SiO<sub>2</sub>–La<sub>2</sub>O<sub>3</sub>–MgO–Al<sub>2</sub>O<sub>3</sub> glass (61.2 mol% SiO<sub>2</sub>, 12.4 mol% La<sub>2</sub>O<sub>3</sub>, 21.2 mol% MgO, 5.3 mol% Al<sub>2</sub>O<sub>3</sub>); an ML model of a learned potential; density 3.45 g cm⁻³
YTi<sub>3</sub>N<sub>5</sub> (#63), neutral Y vacancy defect, Y-rich; ML-r²SCAN; energy of formation 7.07 eV
LaCuBN (#129); ML-r²SCAN; G-modulus 67 GPa
C18H30F2O2P2 (P-1); ML-r2SCAN+rVV10; hole effective mass m<sub>h</sub>* 10.1 m_0
CaP<sub>2</sub>O<sub>6</sub> (calcium metaphosphate) (#6); ML-r²SCAN; electronic dielectric constant 2.43
LiBe4Sb3 (Cmcm); ML-r²SCAN; predicted band gap 0.43 eV
ordered NaGa<sub>0.5</sub>Al<sub>0.5</sub>Te<sub>2</sub> (#121); ML-r2SCAN+rVV10; bulk modulus B<sub>0</sub> 27.3 GPa
La<sub>6</sub>Ag<sub>3</sub>Al (#11); ML-r²SCAN; E<sub>f</sub> -0.22 eV/atom
CuNiP7Pd12 (Cmmm); ML-r²SCAN; plasma frequency ω<sub>p</sub> 3.58 eV
amorphous Bi59In41 oxide; ML-r2SCAN+rVV10 (remark: a learned potential made the glass); per-atom formation energy -1.51 eV/atom
KBF<sub>4</sub> (potassium fluoroborate) (#152); ML-r²SCAN; electron effective mass m* 0.65 m_0
amorphous Ti64Hf36 oxide; ML-r²SCAN (remark: a learned potential made the glass); low-frequency dielectric constant 25.7
Ga (010)/1L-MoSi<sub>2</sub>N<sub>4</sub> junction; ML-r2SCAN+rVV10 with HSE06 band edges (remark: this method failed a lab check); n-type Schottky barrier 0.79 eV
FrAgMoO4 (F-43m), (100) surface; ML-r2SCAN+rVV10; valence band maximum below the vacuum level 5.85 eV
HgZnBe2S4 (I-42m); ML-r²SCAN; high-frequency dielectric constant ε<sub>∞</sub> (r2SCAN) 5.88
YAl<sub>3</sub>(BO<sub>3</sub>)<sub>4</sub> (YAB) (#155); ML-r²SCAN; direction-averaged coefficient of linear thermal expansion (CLTE) at 300 K 4.4 10⁻⁶/K